Estimates for ideal, clean interfaces

KZnF₃(110)/Cu₂S(100)
functional: estimated r²SCAN+rVV10
interface separation energy: 0.59 J/m2

C2/m Ni3Sn4(100) on P4/mbm RbAlF4(100)
functional: estimated r²SCAN+rVV10
remark: this method failed a lab check: work of separation
interface separation energy: 0.5 J/m2

NaYS₂(0001)/InGaO₃(0001)
functional: estimated r²SCAN+rVV10
interface separation energy: 0.8 J/m2

R-3m Bi4Te3(10-14) on P63mc PbI2(0001) [4H polytype]
functional: estimated r²SCAN+rVV10
interface separation energy: 0.2 J/m2